Surrogate-model predictions

estimated HSE06 hybrid DFT run on sapphire (Al2O3), Ga_Al-S_O complex (remark: shallow levels aren't counted) finished: (2+/0) defect level above the top of the valence band = 1.59 eV
surrogate HSE06 hybrid DFT run on HfO2 (Pca21), Al on Hf's site next to interstitial Na finished: association energy for Al_Hf⁰ + Na_i⁺ -> (Al_Hf–Na_i)⁺ (> 0 is attractive) = 0.57 eV
estimated HSE06 hybrid DFT run on 4H-SiC (P63mc), Al incorporated on the Si sublattice complexed with vanadium incorporated on the C sublattice finished: association energy for Al_Si⁻ + vanadium_C⁺ -> (Al_Si–vanadium_C)⁰ (> 0 is attractive) = 0.82 eV
ML-HSE06 hybrid DFT run on wurtzite GaN, Si_Ga-Y_Ga complex finished: association energy for Si_Ga⁺ + Y_Ga⁰ -> (Si_Ga–Y_Ga)⁺ (> 0 is attractive) = 0.14 eV
ML-HSE06 hybrid DFT run on monoclinic Ga2O3, Si_Ga-W_Ga complex finished: association energy for EF at the CBM (> 0 is attractive) = -0.04 eV
surrogate HSE06 hybrid DFT run on rutile TiO2 (P42/mnm), Si_Ti-C_i complex finished: association energy for Si_Ti⁰ + C_i⁻ -> (Si_Ti–C_i)⁻ (> 0 is attractive) = 0.5 eV
ML-predicted HSE06 hybrid DFT run on zinc blende AlAs (F-43m), Be_Al-Ni_i complex (remark: shallow levels aren't counted) finished: (+/0) defect level above the top of the valence band = 0.65 eV
estimated HSE06 hybrid DFT run on c-BN, P_B-Cr_i complex finished: association energy for P_B²⁺ + Cr_i⁺ -> (P_B–Cr_i)³⁺ (> 0 is attractive) = -1.26 eV